Estimates, from a fitted model

The ML-estimated Young's modulus of Si0.108Ga0.432Co0.3Tl0.16, for what it's worth, is 140 GPa.

props['P0.15Ti0.85']['ML-estimated modulus of elasticity'] = '190 gigapascals'

Re: ML-estimated modulus of elasticity of CrO0.679S0.291
It's 154 GPa.

-- ML-estimated tensile modulus of YMo3W is 241 GPa

The ML-estimated Young's modulus E of ScLuO3 is generally given as 207 GPa.

Typical ML-estimated modulus of elasticity of Ga0.1Ge0.9Te: 49.3 gigapascals